| crystal | symmetry | theory | remark | estimated electronic band gap [eV] |
|---|---|---|---|---|
| monoclinic Hg₂Ba₉Te₉ | No. 4 | ML-HSE06 | - | 1.81 |
| Mg15CoO16 | Cm | ML-HSE06 | - | 4.72 |
| trigonal CaSr₂Cl₆ | No. 147 | ML-HSE06 | - | 6.73 |
| orthorhombic AgLaBaSe₃ | No. 63 | ML-HSE06 | - | 2.31 |
| orthorhombic GaSr₂SbSe₅ | No. 36 | ML-HSE06 | - | 1.46 |
| Sr3OS2 | P-31m | ML-HSE06 | - | 3.75 |
| monoclinic UK₂GeTe₄ | No. 10 | ML-HSE06 | - | 1.45 |
| triclinic Na₃Al₃As₂Pd₃Se₂S₁₀ | No. 1 | ML-HSE06 | - | 2.32 |
| tetragonal CaPtC₄N₄ | No. 87 | ML-HSE06 | - | 4.45 |
| cubic HfSc₄N₄ | No. 221 | ML-HSE06 | - | 0.00 |
| ZrAg6Hg3Ge3S14 | Cmcm | ML-evGW0 | - | 1.84 |
| orthorhombic AlMg₂NaO₄ | No. 62 | ML-HSE06 | - | 5.81 |
| orthorhombic HfGd₃O₅N | No. 36 | an ML model of an optimally tuned hybrid with spin-orbit coupling | - | 4.52 |
| orthorhombic Au₃Er₂RbSe₅ | No. 63 | ML-HSE06 | 4f levels left out | 1.95 |
| tetragonal TlNi₃Te₈AsRh₆ | No. 123 | ML-HSE06 | - | 0.00 |
| cubic Cs₄O₁₂Cl | No. 204 | ML-HSE06 | - | 1.38 |
| MgPdPt2Br5Cl7 | P21 | ML-HSE06 | - | 2.32 |
| orthorhombic Mn₄CaBa₂Br₂O₈ | No. 63 | ML-HSE06 | - | 3.46 |
| rhombohedral AuYS | No. 166 | ML-HSE06 | - | 0.20 |
| trigonal Cd₂GeCl₆ | No. 162 | ML-HSE06 | - | 3.88 |
| monoclinic MnCoSr₃O₆ | No. 15 | ML-HSE06 | - | 3.62 |
| Ba3Pb3Ti5GeO18 | Pbcm | ML-HSE06 | - | 3.34 |
| cubic RbXeF₇ | No. 198 | ML-HSE06 | - | 4.84 |
| monoclinic V₂InO₆ | No. 5 | ML-HSE06 | - | 2.04 |